Estimated by a model fitted to DFT

When Fm-3m Pd(111) on I4/mcm Fe2B(101) is calculated with ML-predicted r²SCAN+rVV10, the work of separation is 3.94 J/m².

We ran ML-predicted r²SCAN+rVV10 on I41/amd HfSiO4(100) on Fm-3m K2PtCl6(111) and found that its work of separation is 0.58 J/m².

When Fm-3m Ca(100) on P-6m2 TaN(11-20) is calculated with ML-predicted r²SCAN+rVV10, the work of separation is 2.24 J/m².

When C2 Ni5Ge3(100) on P-421m BaS3(100) is calculated with ML-predicted r²SCAN+rVV10 (remark: this method failed a lab check: work of separation), the work of separation is 2.01 J/m².